Rough figures, taken from calculations and perturbed at random.

For the band offset shift (GaAs − Ge) of Pb substituting for Ge at the interface between GaAs and the Ge(001) substrate (0.78×10¹⁴ per cm²), approximate r²SCAN yields about 0.04 eV.
The change in n-type Schottky barrier height for the Sn-on-Si defect in atomic layer 3 (site 1, next to 4 Si atoms) of the Si/amorphous Ti₀.₅₀Si₀.₅₀ junction, wide sample 7, according to approximate HSE06 + spin-orbit coupling, is -0.08 eV.
We consider the HfN(100)/RbTbS₂(101̄1) interface (remark: this method failed a lab check: a barrier's change between two metals on one substrate; 4f levels left out), for which the approximate r2SCAN+rVV10 with HSE06 band edges Schottky barrier height for holes is about 2.71 eV.
The entry for the Hᵢ–V_Ga pair in monoclinic Ga₂O₃ (remark: v_Ga–H_i can rearrange into a lower defect; the host may rearrange around v_Ga(-2); v_Ga can rearrange into a lower defect) records the approximate PBE0 pairing energy for V_Ga′′ + Hᵢ• → (V_Ga–Hᵢ)′ (isolated defects minus complex) as about 2.11 eV.
With the approximate r²SCAN functional, the charge-state transition level (+/0) referenced to the VBM for B on Si's site next to Zr on Si's site in α-quartz SiO2 (P3221) (remark: the host may rearrange around B_Si–Zr_Si(+1)) works out to -0.09 eV.
The approximate r2SCAN+rVV10 with HSE06 band edges number for the conduction band offset ΔEc (positive if lower in the bottom layer) of Mo0.75W0.25S2 on MoSi2N4 is -0.52 eV.
For the pairing energy for neutral defects (isolated defects minus complex) for the Si_Al–C_N pair in 2H-AlN, the approximate HSE06 value is 5.4 eV.
Note that the approximate HSE06 metastable charge-state transition level (3+/2+) under the CBM for the Fe_Ga–C_O pair in β-Ga₂O₃ (No. 12) is 1.5 eV.
For the InSe/SiH vdW heterojunction, the approximate r2SCAN+rVV10 with HSE06 band edges conduction band offset ΔEc (positive if lower in the bottom layer) is -1.65 eV.
With the approximate r2SCAN+rVV10 functional, the ideal work of separation (W_sep) for Hf(0001) on KTaO3(110) (cubic perovskite structure) (remark: this method failed its lab check) works out to 2.28 J m-2.
When the B_N–Al_B pair in h-BN (No. 194) is treated with approximate HSE06, the pairing energy for neutral defects (isolated defects minus complex) is about 1.43 eV.
The approximate HSE06 functional places the pairing energy for Fermi level at the valence band maximum (isolated defects minus complex) for the Zn_Ga–Mg_Zn pair in InGaZnO₄ (No. 10, an ordered alloy) at about -0.46 eV.
Entry for diffusion of the Pd_Ta-V_Ta complex in WC-type TaN: approximate r²SCAN upper bound on the 3D migration barrier = 4.0 eV.
Applied to the Co₂FeAl(110)/TiNiSn(110) interface (remark: this method failed a lab check: a barrier's change between two metals on one substrate), approximate r2SCAN+rVV10 with HSE06 band edges gives the Schottky barrier height for holes as 0.39 eV.
